Neural-network predictions for possibly hypothetical materials.

With ML-DFT (r2SCAN), we obtain for BaMoRuP2 (I-4m2) a reflectance (650 nm) of 39.6 %.
Calculations on Be2AuScO4 (P-3m1) with ML-DFT (r2SCAN) yield a volume of 10.3 Å³/atom.
Calculations on WNi4Mg3 (I4/mmm) with ML-DFT (r2SCAN) yield a rms Fermi velocity of 3.24 ×10⁵ m/s.
Calculations on Ca2SnO2Se2 (C2/m) with ML-DFT (r2SCAN) yield a minimum lattice thermal conductivity of 0.715 W/(m K).
Calculations on B2AsSb (I-42d) with ML-DFT (r2SCAN) yield a total infrared intensity of 107 km/mol.
With ML-r2SCAN+rVV10, we obtain for N16H8O10Ni2 (I4122) a magnon bandwidth of 13.0 meV.
With ML-DFT (r2SCAN), we obtain for Ba2Ni3GaSb4 (P-4m2) a density of 7.19 g/cm³.
With ML-r2SCAN, against HSE06's band edges, we obtain for V on Ag's site in AgMg2InS4 (Pmn21) a defect's deepest level, from the nearer band edge of 0.89 eV.
With ML-DFT (r2SCAN), we obtain for La5Al3C4 (C2/m) a density of 5.25 g/cm³.
With ML-r2SCAN+rVV10, we obtain for P63mc CdS(11-20) on P41212 MgAs4(103) an interface dipole of 0.23 eV.
Calculations on Pd4InGa12 (Im-3) with ML-DFT (r2SCAN) yield a formation energy with spin-orbit coupling of -0.28 eV/atom.
With ML-DFT (r2SCAN), we obtain for Y2Zn2O5 (C2/m) a mean longitudinal polar phonon of 60.8 meV.
Calculations on Au3TlSn2 (I4/mmm) with ML-DFT (r2SCAN) yield an interband ε2 (3 eV) of 5.96.
Calculations on Rb2Ba22Si8O39 (P2/m) with ML-DFT (r2SCAN) yield a density of 5.35 g/cm³.
With ML-r2SCAN+U shifted to the HSE06 gap, we obtain for NaNi2H3S2O10 (C2/m) a predicted onset above band gap of 0.188 eV.
Calculations on NiCa2CoO4 (R3m) with ML-r2SCAN+U yield a predicted least direct gap of 2.22 eV.